Estimated by a model fitted to DFT

{"formula": "fluorite-type DyH2(110)/rhombohedral RbSmSe2(10-14) interface", "xc": "estimated r²SCAN+rVV10", "remark": "this method failed a lab check: work of separation", "W_sep [J/m²]": 0.88}
{"formula": "cubic Laves phase MgCu2(111)/rhombohedral KPrS2(0001) interface", "xc": "estimated r²SCAN+rVV10", "remark": "this method failed a lab check: work of separation", "W_sep [J/m²]": 0.47}
{"formula": "La(001)/Si2N2O(010) (sinoite structure)", "xc": "estimated r²SCAN+rVV10", "remark": "this method failed its lab check", "W_sep [J/m²]": 2.66}
{"formula": "Li(110)/MoO2(−101) (tugarinovite structure)", "xc": "estimated r²SCAN+rVV10", "remark": "this method has passed no lab check, and failed one on pairs that react", "W_sep [J/m²]": 2.45}
{"formula": "orthorhombic NbB(111)/orthorhombic PdSi(011) interface", "xc": "estimated r²SCAN+rVV10", "W_sep [J/m²]": 3.55}
{"formula": "CaF2-type NiSi2(110)/C-type Dy2O3(110) interface", "xc": "estimated r²SCAN+rVV10", "remark": "this method failed a lab check: work of separation", "W_sep [J/m²]": 1.44}
{"formula": "Pnma Ca2Ge(100) on P63/mmc WSe2(0001)", "xc": "estimated r²SCAN+rVV10", "W_sep [J/m²]": 0.65}
{"formula": "hexagonal ScB2(11-20)/SiO2(001) (I-42d) interface", "xc": "estimated r²SCAN+rVV10", "remark": "this method failed a lab check: work of separation", "W_sep [J/m²]": 2.72}
{"formula": "tetragonal BaAu2O4(100)/rhombohedral B6As(01-12) interface", "xc": "estimated r²SCAN+rVV10", "W_sep [J/m²]": 3.63}
{"formula": "RuAl(110)/B-terminated TiB2(0001) (aluminium diboride structure)", "xc": "estimated r²SCAN+rVV10", "remark": "this method has passed no lab check, and failed one on pairs that react", "W_sep [J/m²]": 4.98}
{"formula": "orthorhombic PdGe(111)/tetragonal Ti5Se4(110) interface", "xc": "estimated r²SCAN+rVV10", "W_sep [J/m²]": 1.5}
{"formula": "cubic PtSn2(110)/ilmenite-type CaSnO3(10-14) interface", "xc": "estimated r²SCAN+rVV10", "remark": "this method failed a lab check: work of separation", "W_sep [J/m²]": 0.86}
{"formula": "Pnma NiSi(001) on P63/mmc Mo2GaC(10-12)", "xc": "estimated r²SCAN+rVV10", "W_sep [J/m²]": 2.99}
{"formula": "orthorhombic CuSe2(010)/rhombohedral ZnSnF6(01-12) interface", "xc": "estimated r²SCAN+rVV10", "remark": "this method failed a lab check: work of separation", "W_sep [J/m²]": 0.31}
{"formula": "tetragonal CoGa3(111)/hexagonal C(0001) interface", "xc": "estimated r²SCAN+rVV10", "W_sep [J/m²]": 0.34}
{"formula": "orthorhombic CuTe(001)/cubic TaIr3(111) interface", "xc": "estimated r²SCAN+rVV10", "W_sep [J/m²]": 1.63}
{"formula": "trigonal Co2AlSi2(0001)/rhombohedral TlSbTe2(0001) interface", "xc": "estimated r²SCAN+rVV10", "remark": "this method failed a lab check: work of separation", "W_sep [J/m²]": 0.47}
{"formula": "tetragonal Sn(101)/cubic HfC(100) interface", "xc": "estimated r²SCAN+rVV10", "W_sep [J/m²]": 1.61}
{"formula": "body-centered cubic Nb(110)/orthorhombic ZrGe2(010) interface", "xc": "estimated r²SCAN+rVV10", "W_sep [J/m²]": 4.47}
{"formula": "Cmc21 WP2(010) on P-3m1 CaI2(0001)", "xc": "estimated r²SCAN+rVV10", "remark": "this method failed a lab check: work of separation", "W_sep [J/m²]": 0.19}
{"formula": "Nb(110) on Si-ended Mo3Si(110) (A15 structure)", "xc": "estimated r²SCAN+rVV10", "remark": "this method has passed no lab check, and failed one on pairs that react", "W_sep [J/m²]": 4.11}
{"formula": "orthorhombic CuTe(001)/trigonal CaZn2P2(10-11) interface", "xc": "estimated r²SCAN+rVV10", "remark": "this method failed a lab check: work of separation", "W_sep [J/m²]": 0.32}
{"formula": "R-3m MoB2(10-11) on I41md TaAs(001)", "xc": "estimated r²SCAN+rVV10", "W_sep [J/m²]": 4.97}
{"formula": "hexagonal MoC(10-10)/tetragonal TiGa3(112) interface", "xc": "estimated r²SCAN+rVV10", "W_sep [J/m²]": 3.3}
{"formula": "Fm-3m Pt(100) on R-3m AgScO2(01-12)", "xc": "estimated r²SCAN+rVV10", "remark": "this method failed a lab check: work of separation", "W_sep [J/m²]": 1.78}
{"formula": "hexagonal AuSn(10-11)/α-W(110) interface", "xc": "estimated r²SCAN+rVV10", "W_sep [J/m²]": 2.98}
{"formula": "monoclinic BaBiO3(10-1)/sulvanite-type Cu3TaTe4(110) interface", "xc": "estimated r²SCAN+rVV10", "W_sep [J/m²]": 0.88}
{"formula": "rhombohedral KLaS2(10-14)/cubic BaF2(110) interface", "xc": "estimated r²SCAN+rVV10", "W_sep [J/m²]": 0.74}
{"formula": "R-3m Al4C3(0001) on F-43m BAs(111)B", "xc": "estimated r²SCAN+rVV10", "W_sep [J/m²]": 1.9}
{"formula": "orthorhombic ZrGeTe4(010)/tetragonal InGaP2(100) [zincblende (110)] interface", "xc": "estimated r²SCAN+rVV10", "W_sep [J/m²]": 0.42}
{"formula": "cubic HfC(100)/cubic NaCl(110) interface", "xc": "estimated r²SCAN+rVV10", "remark": "this method failed a lab check: work of separation", "W_sep [J/m²]": 0.54}
{"formula": "Fm-3m CeO2(110) on Pna21 ZnGeN2(010)", "xc": "estimated r²SCAN+rVV10", "W_sep [J/m²]": 1.45}